# Predictions of a model fitted to DFT for real and hypothetical materials (not simulated directly)

According to ML-r2SCAN, Ge<sub>3</sub>N<sub>5</sub>Y (space group C2) has an estimated band gap of 2.84 eV.
At the ML-r2SCAN with HSE06 band edges level, manganese on the gallium site (Mn<sub>Ga</sub>) in CaGa<sub>2</sub>O<sub>4</sub> (space group Pna2<sub>1</sub>) (growth conditions giving the lowest defect formation energy) (remark: further charges may be stable) shows a formation energy with Fermi level in mid gap of 0.84 eV.
According to ML-r2SCAN, AlF<sub>9</sub>Sc<sub>2</sub> (space group P-3m1) has a bulk modulus of 108 GPa.
According to ML-r2SCAN, TaVZn4Bi2O12 (space group C2) has an electronic permittivity of 4.66.
According to ML-r2SCAN, Mg<sub>5</sub>PdPt<sub>6</sub> (space group Immm) has a plasma frequency of 5.12 eV.
At the ML-r2SCAN level, C3Ni on amorphous ZrO2 (remark: a learned potential made the glass; this method failed a lab check) shows an effective work function of 4.26 eV.
According to ML-r2SCAN, AlHfO<sub>6</sub>SrY (space group P2<sub>1</sub>) has an estimated band gap of 5.52 eV.
At the ML-r2SCAN and r2SCAN+rVV10 level, GeHfSe<sub>3</sub> (space group Pnma) shows a static dielectric constant of 16.9.
According to ML-r2SCAN+rVV10, amorphous Se<sub>0.51</sub>S<sub>0.23</sub>Si<sub>0.19</sub>Te<sub>0.07</sub> (remark: a learned potential made the glass) has a density of 3.38 g/cm³.
According to ML-HSE06, Mn9Zn3F28 (space group P63) has an electronic permittivity of 2.69.
At the ML-HSE06+SOC level, ZnTe/In0.8125Al0.1875As on MgS0.5Te0.5(110) (remark: this method failed a lab check) shows a hole barrier from the first layer into the second of 0.00 eV.
According to ML-r2SCAN+rVV10, Ge<sub>4</sub>Ir<sub>4</sub>La<sub>3</sub> (space group Immm) has a bulk modulus of 141 GPa.
At the ML-r2SCAN level, the Ir<sub>2</sub>Si<sub>3</sub>(001) surface (space group Pnma) shows a surface energy of 1.86 J/m².
According to ML-r2SCAN, LuWS4Cl (space group P-1) (at 300 K) has an isotopically pure lattice thermal conductivity of 2.34 W/(m K).
At the ML-r2SCAN level, amorphous SiO2/HfO2 with an oxide layer of 75% Sn and 25% Cs (remark: a learned potential made the glass; this method failed a lab check; the HfO2 is largely crystalline) shows a threshold shift of -0.562 V.
According to ML-r2SCAN, Ag<sub>2</sub>PSe<sub>3</sub> (space group C2/m) (T = 300 K) has an isotopically pure lattice thermal conductivity of 0.44 W/(m K).
According to ML-r2SCAN, AgCoMg<sub>6</sub>Sr<sub>8</sub> (space group P-62m) has a plasma frequency of 2.38 eV.
According to ML-RPBE, the In<sub>2</sub>Mn<sub>5</sub>N<sub>3</sub>(0001) surface (space group R-3m) has an adsorption energy of N by RPBE of -0.54 eV.
At the ML-HSE06+SOC level, an In<sub>0.75</sub>Ga<sub>0.25</sub>As<sub>0.625</sub>P<sub>0.375</sub>/In<sub>0.625</sub>Al<sub>0.375</sub>P<sub>0.5</sub>Sb<sub>0.5</sub> heterostructure, coherently strained to (110)-oriented In<sub>0.75</sub>Ga<sub>0.25</sub>P (remark: this method failed a lab check) shows an electron barrier from the first layer into the second of 0.44 eV.
At the ML-r2SCAN+rVV10 level, amorphous silicon yttrium aluminum oxynitride (Si<sub>0.85</sub>Y<sub>0.1</sub>Al<sub>0.05</sub>O<sub>0.826</sub>N<sub>0.733</sub>) (remark: a learned potential made the glass) shows a Young's modulus of 150 GPa.
At the ML-r2SCAN+rVV10 with HSE06 band edges level, the Pt(111)/CuAlO<sub>2</sub>(01−12) interface shows an electron barrier of 2.21 eV.
At the ML-r2SCAN level, a dilute solid solution of selenium in Ag (space group P6<sub>3</sub>/mmc) shows a heat of solution from its element of 0.10 eV.
According to ML-r2SCAN+rVV10 with HSE06 band edges, the Al(111)/KBr(001) interface has an electron barrier of 2.39 eV.
According to ML-r2SCAN+rVV10, amorphous As<sub>0.47</sub>Se<sub>0.35</sub>Sb<sub>0.14</sub>Si<sub>0.04</sub> (remark: a learned potential made the glass) has a Young's modulus of 20.3 GPa.